Estimates, from a fitted model

# ML-estimated band gap E_g [electron volts]; ML-estimated Debye temperature [kelvin]; ML-estimated shear modulus [GPa]; ML-estimated ΔH_f [eV/atom]
NaO₁₀S₄Sc | 4.52 314 14.3 -1.87
Ga₀.₇₁In₀.₂₉As₀.₄Sb₀.₆ (#216) | 0.51 263 32.7 -0.25
CsCuSe₃Ti | 0.56 188 18.6 -1.14
Na2CrH4O6 (Pbca) | 3.01 361 14.1 -1.47
Cl₆InRbTl₂ | 3.53 136 7.5 -1.45
Cu2MgSnSe4 (Pc) | 1.16 238 20.8 -0.62
Bi₉Cs₆K₄Te₂₀Tl₃ | 0.38 135 12.5 -0.60
LiGeBr3 | 3.35 155 7.7 -1.08